Crystal	Symmetry	Case	Functional	Remark	Result
HfTeSeS	P21/m	-	ML-HSE	-	estimated band gap 0.20 eV
a-As$_{51}$In$_{28}$Se$_{21}$	-	-	ML-r2SCAN with HSE06's shift	a learned potential made the glass; this method failed a lab check	estimated Tauc gap 0.77 eV
trigonal BSb	P-3m1	-	ML-r2SCAN+rVV10	-	formation energy 0.23 eV per atom
hexagonal Re	P6$_{3}$/mmc	dilute Si dopant	ML-r²SCAN	-	heat of solution from its element 0.02 eV
amorphous Si40Sr32Ta28 oxide	-	-	ML-HSE	a learned potential made the glass	estimated gap with tail states 5.15 eV
orthorhombic Bi$_{6}$TeO$_{12}$	C222$_{1}$	-	ML-GW (G0W0@r2SCAN)	-	estimated band gap 3.74 eV
monoclinic KSe$_{3}$	P2$_{1}$/c	-	ML-r2SCAN and HSE06	-	electronic permittivity 5.90
orthorhombic BaLaCuTeS$_{2}$	Cmcm	-	ML-r2SCAN and r2SCAN+rVV10	-	static dielectric constant 13.3
trigonal Cd$_{3}$MnS$_{4}$	P-3m1	neutral vacancy on the S sublattice, at the S-rich extreme	ML-HSE	-	formation energy 2.69 eV
orthorhombic MnFeIn$_{2}$O$_{6}$	Pnma	-	ML-r2SCAN+U	-	hole mass 2.96 m_e
amorphous Ga58Bi42 oxide	-	-	ML-r2SCAN+rVV10	a learned potential made the glass	formation energy -1.69 eV/atom
β-Al$_{0.25}$In$_{0.5}$Ga$_{1.25}$O$_{3}$/β-(In$_{x}$Ga$_{1-x}$)$_{2}$O$_{3}$ (x = 0.25) heterojunction (substrate: β-Ga$_{2}$O$_{3}$(001))	-	-	an ML model of a dielectric-dependent hybrid with spin–orbit coupling	this method failed a lab check	electron barrier from the first layer into the second -0.14 eV
monolayer SnSe on TiC(100)	-	-	ML-r2SCAN+rVV10 with HSE06 band edges	this method failed a lab check	electron barrier 1.07 eV
rhombohedral CaAl$_{2}$P$_{2}$O$_{7}$	R32	(10-11) surface plane, from the bulk band edges	ML-HSE	-	ionization energy 6.80 eV
tetragonal AgFeSe$_{2}$	P-4m2	-	ML-r2SCAN and r2SCAN+rVV10	-	electronic permittivity 10.7
orthorhombic SrCaW$_{2}$N$_{4}$	P222$_{1}$	-	ML-r²SCAN	-	shear modulus 98 GPa
a-SnO$_{2}$-ZnO-Al$_{2}$O$_{3}$ (26.9 mol% ZnO and 3.6 mol% Al$_{2}$O$_{3}$, balance SnO$_{2}$)	-	-	ML-r2SCAN+rVV10	a learned potential made the glass	density 6.23 g/cm³
amorphous B59H41 at 1.543 g/cm³	-	-	ML-r2SCAN+rVV10	a learned potential made the glass	Young's modulus 89 GPa
rhombohedral KErTe$_{2}$	R-3m	-	ML-r2SCAN+rVV10	without LO-TO splitting	highest zone-center phonon 156 cm⁻¹
rhombohedral Sc$_{8}$Sn$_{3}$SiTe$_{4}$	R-3m	-	ML-r²SCAN	-	formation energy -1.06 eV per atom
Cr$_{2}$AlC (0001)/In$_{6}$S$_{7}$ (001) stack	-	-	ML-r2SCAN+rVV10	this method failed a lab check	work of separation 2.84 J/m²
Ag (111)/TiO2-terminated SrTiO$_{3}$ (001) interface	-	-	ML-r2SCAN+rVV10	this method failed a lab check	work of separation 0.84 J/m²
tetragonal CdZnSi$_{2}$P$_{4}$	I-4	interstitial H	an ML model of the study of a defect (r2SCAN, against HSE06's band edges)	further charges may be stable	defect's formation energy in mid-gap, under the growth that favours it 1.55 eV
tetragonal CuZn$_{2}$AlTe$_{4}$	I-42m	interstitial H, in the growth limit that most favours this defect	ML-r2SCAN+rVV10 with HSE06 band edges	further charges may be stable	formation energy with Fermi level in mid gap 1.68 eV
cubic BaHfF$_{6}$	Fm-3m	(1 1 1) surface plane	ML-r²SCAN	-	surface energy 0.32 J/m²
Ca4SbPO	I4mm	-	ML-r2SCAN and r2SCAN+rVV10	-	static dielectric constant 18.5
tetragonal ZrCuGeAs	P4/nmm	-	ML-r²SCAN	-	phonon-limited resistivity at 300 K 18.2 μΩ cm
Si (111)–V$_{2}$B$_{3}$ interface, with segregated Y	-	-	ML-r²SCAN	-	interface energy 1.11 J/m²
Nb3P2O5F11	P1	-	ML-HSE	-	electronic permittivity 2.49
amorphous Si25Ge16S59	-	-	ML-r2SCAN with HSE06's shift	a learned potential made the glass; this method failed a lab check	estimated Tauc gap 2.15 eV
Ba$_{2}$SnO$_{4}$ (001)/cubic CdSe (110) stack	-	-	ML-r2SCAN+rVV10	this method failed a lab check	work of separation 0.49 J/m²
monoclinic Cu$_{2}$CdGeTe$_{3}$Se	Cm	(1 1 -1) surface plane	ML-r2SCAN+rVV10	-	surface energy 0.52 J/m²